According to ML-r2SCAN+U and HSE06, monoclinic zinc tungstate has a static dielectric constant of 17.
At the ML-r2SCAN level, trigonal ZnHfN2 (P3m1) shows a static dielectric constant of 35.
According to ML-r2SCAN and r2SCAN+rVV10, orthorhombic CdHgGe2As2P2 (I2_12_12_1) has a static dielectric constant of 19.
At the ML-r2SCAN0 level, CsRbCa2P2 (P-62m) shows a static dielectric constant of 11.
According to ML-r2SCAN+U and HSE06, Li2NiZrO4 (I-4m2) has a static dielectric constant of 34.
According to ML-r2SCAN and r2SCAN+rVV10, CaSrTe2 (R-3m) has a static dielectric constant of 11.
According to ML-r2SCANh, C15H12N2O2 (P21) has a static dielectric constant of 3.9.
At the ML-r2SCANh level, rhombohedral yttrium pyrogermanate (Y2Ge2O7) (R3) shows a static dielectric constant of 11.
At the ML-r2SCAN level, orthorhombic sodium orthovanadate (Na3VO4) (Pnma) shows a static dielectric constant of 5.9.
At the ML-r2SCAN+U+rVV10 and HSE06 level, triclinic CsRbFe3I5Br5 (P-1) shows a static dielectric constant of 6.5.
According to ML-r2SCAN and HSE06, monoclinic Gd2GeO5 (P2_1/c) has a static dielectric constant of 14.
At the ML-r2SCAN level, monoclinic K3RbAg4As2S6O32 (C2) shows a static dielectric constant of 7.
According to ML-r2SCAN, tetragonal MgGaScO4 (I4_122) has a static dielectric constant of 11.
According to ML-r2SCAN+rVV10 and HSE06, tetragonal GdOI (P4/nmm) has a static dielectric constant of 12.
According to ML-r2SCAN+U and HSE06, tetragonal Cu8GeSi3O16 (P-4m2) has a static dielectric constant of 8.
At the ML-r2SCAN and r2SCAN+rVV10 level, monoclinic ZnAsTeS2 (C2/m) shows a static dielectric constant of 28.
At the ML-HSEsol level, Rb2AgTaTe4 (Fddd) shows a static dielectric constant of 8.
According to ML-r2SCAN+U and HSE06, trigonal Sr4UNi2WO12 (P-3m1) has a static dielectric constant of 19.
At the ML-r2SCANh level, triclinic HfMoO4 (P-1) shows a static dielectric constant of 20.
At the ML-r2SCAN+U level, tetragonal Ta9PO25 (I-4) shows a static dielectric constant of 35.
At the ML-r2SCAN+U and HSE06 level, PbVGa2O7 (Cmcm) shows a static dielectric constant of 19.
According to ML-r2SCAN and r2SCAN+rVV10, orthorhombic RbTbMgTe3 (Cmcm) has a static dielectric constant of 11.
According to ML-r2SCAN+rVV10, tetragonal Li2YAlS4 (I-42m) has a static dielectric constant of 14.
At the ML-r2SCAN level, trigonal Al2Ti2SnGeSiO13 (P3) shows a static dielectric constant of 12.